# Predictions of a model fitted to DFT

## monoclinic Sr3Ca7 (C2/m, No. 12)
ML-r²SCAN results
shear modulus: 7.3 GPa